Surrogate-model predictions

C on Zr's site next to Ca on Zr's site in monoclinic ZrO2 was studied in ML-HSE06, where its binding energy with pair and constituents neutral equals 1.53 eV.

Within ML-estimated HSE06, a complex of interstitial In and an extra, interstitial Mn atom in CuAu-I ordered InGaAs2 [P-4m2] (an ordered alloy) (remark: shallow levels aren't counted) is found to have a location of ε(+2/+1) above the valence band edge of 0.3 eV.

Within surrogate HSE06, the W_In-V_In pair, q = 0 in In2O3 (bixbyite) is found to have an energy barrier for diffusion (excluding formation) of 3.34 eV.

Within surrogate HSE06, P on Ga's site next to S on N's site in wurtzite GaN (remark: shallow levels aren't counted) is found to have a ε(+3/+1) above the valence band maximum of 1.91 eV.